# Values estimated by a neural network for known or invented materials

[ML-r2SCAN+rVV10] Ce(111) on ZrO2(001) (tetragonal zirconia structure) (remark: this method failed a lab check): work of separation W_sep = 2.05 J/m²
[ML-DD-RSH-CAM] BaGa2O4 (barium gallium oxide) [No. 70], tin-for-gallium substitution (SnGa) (remark: further charges may be stable): (0/-) thermodynamic transition level above the valence band edge = 6.02 eV
[ML-r2SCAN+D3] a-Se56As23Sb21 (remark: a learned potential made the glass): predicted band gap excluding tail states = 1.54 eV
[ML-r2SCAN+rVV10] tetragonal ZnSnAs2 (100)/sodalite-type Ca4Al6O13 (100) interface (remark: this method failed a lab check): work of separation W_sep = 0.77 J/m²
[ML-r2SCAN, quasi-harmonic to first order] Sn7Ag35GaIn10Ba2 [No. 107]: mean linear thermal expansion coefficient at 300 K from r2SCAN = 20.3 10⁻⁶/K
[ML-HSE06 hybrid DFT] BaSr2Cl6 [P-31m]: predicted VBM–CBM gap = 6.85 eV
[ML-r2SCAN+rVV10] tetragonal MoSi2 (110)/rhombohedral FeBO3 (0001) interface (remark: this method failed a lab check): work of separation W_sep = 1.44 J/m²
[ML-r2SCAN+rVV10] a-La0.71Y0.25In0.04O1.5 (remark: a learned potential made the glass): formation energy relative to the pure elements = -3.62 eV atom⁻¹
[an ML model of a dielectric-dependent hybrid with spin–orbit coupling] junction between β-Ga1.75Al0.25O3 and β-Al0.75In0.5Ga0.75O3, pseudomorphic on β-Al1.5In0.25Ga0.25O3(010) (remark: this method failed a lab check): conduction band offset ΔEc (positive if lower in β-Al0.25Ga1.75O3) = -0.36 eV
[ML-r2SCAN+rVV10] GeV4Te8 [F-43m], (110) surface: WF = 4.95 eV
[ML-r2SCAN with HSE06 band edges] Zr3SiW4O20 [No. 14], oxygen vacancy (VO) (remark: further charges may be stable): (+/0) thermodynamic transition level above the valence band edge = 4.00 eV
[ML-r2SCAN+U] CdMg6NiO8 (cadmium magnesium nickel oxide) [No. 123] (remark: without LO-TO splitting): highest phonon wavenumber at q = 0 (without LO–TO splitting) = 625 1/cm
[ML-r2SCAN+rVV10] orthorhombic Rb2PtS2 (011)/tetragonal AgGaS2 (101) interface, lattice match 2 (remark: this method failed a lab check): work of separation W_sep = 0.55 J/m²
[ML-r2SCAN meta-GGA] BaMgGa2Al2 intermetallic [No. 164]: E_form = -0.27 eV atom⁻¹
[ML-r2SCAN+rVV10 with HSE06 band edges] film of monoclinic Y2MoO6 (010) on rhombohedral NaLuS2 (10-14): valence band offset ΔEv (positive if lower in NaLuS2) = -1.74 eV
[ML-r2SCAN+rVV10] a-Ga2O3-HfO2-TiO2 (30.7 mol% Ga2O3 and 28.8 mol% TiO2, balance HfO2) (remark: a learned potential made the glass): volumetric mass density = 6.40 g/cm³